crystal	space group	functional	result
Sn2NaI3Cl2	Cmcm	ML-r²SCAN	electronic permittivity by r2SCAN 5.37
Sr3In3As5	P3m1	ML-HSE06, on the structure from r²SCAN+rVV10	electronic permittivity in HSE06 10.0